Crystal	Symmetry	Theory	Remark	Result
Ga<sub>3</sub>AsS<sub>3</sub>	Pmn2<sub>1</sub>	ML-r²SCAN+rVV10	-	shear elastic modulus 28 GPa
Au (111) deposited on ZnWO<sub>4</sub> (010)	-	ML-r²SCAN+rVV10 with HSE06 band edges	-	n-type Schottky barrier height 1.3 eV
amorphous Se21Sb6Te36Ga37	-	an ML model of a learned potential	-	mass density (ρ) 5.0 g/cm^3
Hf<sub>6</sub>CrAl<sub>2</sub>	P-62m	ML-PBEsol+SOC	-	electrical resistivity at 300 K 110 μΩ·cm
BaMg<sub>2</sub>Ti<sub>2</sub>O<sub>7</sub>	I4/mmm	ML-r²SCAN	-	average electron effective mass 0.9 m0
F-43m SiGe (110) covered by P6/mmm MgB<sub>2</sub> (10-10)	-	ML-r²SCAN+rVV10 with HSE06 band edges	this method failed a lab check	n-type Schottky barrier height 0.7 eV
amorphous W81Si19 oxide	-	ML-r²SCAN with HSE06's shift	a learned potential made the glass; this method failed a lab check	predicted Tauc-plot optical bandgap 4.0 eV
ordered Mg<sub>1.5</sub>Zn<sub>0.5</sub>Au<sub>3</sub>	P2<sub>1</sub>/m	ML-HSE06	-	predicted energy gap 0.0 eV